Estimates for ideal, clean interfaces

Calculations on the LiPd (10$\bar{1}$0) (P$\bar{6}$m2)/Sr$_{3}$SnO (100) (Pm$\bar{3}$m) interface with surrogate r²SCAN+rVV10 yield an interface separation energy of 2.07 J/m².

Calculations on the Ru$_{2}$Si (001) (Pnma)/copper aluminum disulfide (101) (I$\bar{4}$2d) interface with surrogate r²SCAN+rVV10 (remark: this method failed a lab check: work of separation) yield an interface separation energy of 1.82 J/m².

Calculations on yttrium (0001) deposited on C-terminated ditungsten carbide (110) with surrogate r²SCAN+rVV10 (remark: this method has passed no lab check, and failed one on pairs that react) yield a work of interfacial separation per unit area of 3.89 J/m².

With surrogate r²SCAN+rVV10, we obtain for the lithium hexafluorozirconate (10$\bar{1}$1) (P$\bar{3}$1m)/Na$_{2}$PtO$_{2}$ (011) (Immm) interface an interface separation energy of 0.33 J/m².

With surrogate r²SCAN+rVV10, we obtain for Fm-3m BaF2(111) on Fm-3m KCl(100) an interface separation energy of 0.24 J/m².

With surrogate r²SCAN+rVV10, we obtain for the ScNi$_{2}$ (100) (Fd$\bar{3}$m)/dicesium trisulfide (010) (Cmc2$_{1}$) interface (remark: this method failed a lab check: work of separation) an interface separation energy of 1.67 J/m².

Calculations on Immm Ti3B4(001) on P-3m1 Ta2C(01-11) with surrogate r²SCAN+rVV10 yield an interface separation energy of 4.05 J/m².

With surrogate r²SCAN+rVV10, we obtain for the FeNi$_{3}$ (100) (Pm$\bar{3}$m)/Ba$_{2}$ZnBi$_{2}$ (010) (Ibam) interface (remark: this method failed a lab check: work of separation) an interface separation energy of 1.69 J/m².